Approximate values from a learned model for real and hypothetical materials (not first-principles results):

Q: What does ML-RPBE give for the (100) surface of ZnGa5O8 in F-43m?
A: The ΔE$_{ads}$(CO) at the RPBE level is -0.21 eV.

Q: What does an ML model of the study of adsorption in HSE06 (starting from r2SCAN+rVV10's structures) give for Ba$_2$Fe$_2$GeO$_7$ (230) in #19?
A: The adsorption energy E$_{ads}$ of CO calculated with the HSE06 hybrid functional is -0.51 eV.

Q: What does ML-DFT (r2SCAN) give for UVPtAs$_2$ (101) in #129?
A: The adsorption energy E$_{ads}$ of H at the r2SCAN level is -0.56 eV.

Q: What does an ML model of the study of adsorption in HSE06+D4 (starting from r2SCAN's structures) give for the (110) surface of Tl3Cr3S8 in Cmm2?
A: The OH adsorption energy (HSE06+D4) is 0.50 eV.

Q: What does ML-RPBE give for the (11-20) surface of Y2Fe12Co5 in R-3m?
A: The RPBE adsorption energy of H is -0.62 eV.

Task: estimate the ML-BEEF-vdW, on RPBE's structures result for Ra$_4$As$_2$O (001) in #139.
Answer: S adsorption energy (BEEF-vdW) -1.20 eV

Q: What does an ML model of the study of adsorption in HSE06+D4 (starting from r2SCAN's structures) give for the (112) surface of AgCu2SbSe4 in I-42m?
A: The OH adsorption energy (HSE06+D4) is 0.65 eV.

Q: What does ML-RPBE give for the (100) surface of BiCaTe in P213?
A: The RPBE adsorption energy of C is 4.42 eV.

Q: What does ML-RPBE give for Ni$_2$CuTi (112) in #139?
A: The RPBE adsorption energy of O is -0.89 eV.

Q: What does ML-DFT (r2SCAN) give for LaPO$_4$ (001) in #88?
A: The adsorption energy E$_{ads}$ of O at the r2SCAN level is 2.93 eV.

Q: What does ML-DFT (r2SCAN) give for Zr$_2$VFe$_3$ (10$\bar{1}$0) in #194?
A: The adsorption energy E$_{ads}$ of H at the r2SCAN level is -1.09 eV.

Task: estimate the ML-DFT (r2SCAN) result for NaCu$_9$Ga$_4$ (001) in #140.
Answer: adsorption energy E$_{ads}$ of H at the r2SCAN level -0.20 eV

Q: What does ML-RPBE give for Cs$_4$AsP$_3$ (001) in #11?
A: The RPBE adsorption energy of H is 0.30 eV.

Task: estimate the ML-RPBE result for Tm$_2$NiAs (10$\bar{1}$) in #11.
Answer: ΔE$_{ads}$(CO) at the RPBE level -1.86 eV

Q: What does ML-RPBE give for Li$_3$W$_{15}$Se$_{19}$ (100) in #11?
A: The RPBE adsorption energy of N is 1.15 eV.

Task: estimate the ML-RPBE result for CoRhBi (101) in #129.
Answer: RPBE adsorption energy of H -0.22 eV

Task: estimate the ML-RPBE result for Zr$_2$NbGa (101) in #63.
Answer: RPBE adsorption energy of Cl -2.49 eV

Q: What does an ML model of the study of adsorption in HSE06+D4 (starting from r2SCAN's structures) give for FeCoNi$_4$ (001) in #11?
A: The COOH adsorption energy (HSE06+D4) is -1.38 eV.

Q: What does ML-RPBE give for the (11-20) surface of ZrPdAu4 in P3m1?
A: The RPBE adsorption energy of H is -0.03 eV.

Q: What does ML-DFT (r2SCAN) give for Ca$_8$As$_3$ (001) in #2?
A: The adsorption energy E$_{ads}$ of H at the r2SCAN level is -1.08 eV.

Q: What does ML-DFT (r2SCAN) give for SmIr$_2$Ga$_2$ (103) in #139?
A: The H$_2$O adsorption energy using the regularized-restored SCAN (r²SCAN) functional is -0.78 eV.

Q: What does an ML model of the study of adsorption in HSE06 (starting from r2SCAN's structures) give for the (101) surface of Pt2CoAl in I4/mmm?
A: The sulfur adsorption energy calculated with the HSE06 hybrid functional is -1.47 eV.

Q: What does ML-RPBE give for La$_5$Ge$_3$As$_2$Ir$_{10}$ (100) in #141?
A: The RPBE adsorption energy of H is -0.79 eV.

Q: What does an ML model of the study of adsorption in HSE06+D4 (starting from r2SCAN's structures) give for MnSc$_3$N$_4$ (010) in #65?
A: The adsorption energy of hydrogen from HSE06 with the D4 dispersion correction is -0.38 eV.

Q: What does ML-RPBE give for the (001) surface of SiMn3O6 in Cmcm?
A: The ΔE$_{ads}$(NH$_3$) at the RPBE level is -1.00 eV.

Q: What does an ML model of the study of adsorption in HSE06+D4 (starting from r2SCAN's structures) give for Ca$_8$Y$_2$Be$_3$Pt$_{16}$ (001) in #65?
A: The adsorption energy of hydrogen from HSE06 with the D4 dispersion correction is -0.90 eV.

Task: estimate the ML model of the study of adsorption in HSE06+D4 (starting from r2SCAN+rVV10's structures) result for RbInTe$_2$ (211) in #140.
Answer: CO adsorption energy (HSE06+D4) -0.34 eV

Task: estimate the ML-BEEF-vdW, on RPBE's structures result for La$_2$Zn$_3$InPt$_4$ (10$\bar{1}$1) in #164.
Answer: H adsorption energy (BEEF-vdW) -0.19 eV

Q: What does ML-DFT (r2SCAN) give for PdV$_3$Au$_4$ (100) in #123?
A: The OOH adsorption energy using the regularized-restored SCAN (r²SCAN) functional is 2.60 eV.

Task: estimate the ML model of the study of adsorption in HSE06 (starting from r2SCAN's structures) result for Sr$_4$Pt$_2$Ag (10$\bar{1}$7) in #166.
Answer: adsorption energy E$_{ads}$ of CH$_3$ calculated with the HSE06 hybrid functional 0.50 eV

Q: What does an ML model of the study of adsorption in HSE06 (starting from r2SCAN+rVV10's structures) give for Li$_4$Sn$_3$S$_8$ (02$\bar{2}$1) in #166?
A: The oxygen adsorption energy calculated with the HSE06 hybrid functional is 1.87 eV.

Q: What does ML-RPBE give for the (0001) surface of Nb2CMg in P63/mmc?
A: The RPBE adsorption energy of H is -1.08 eV.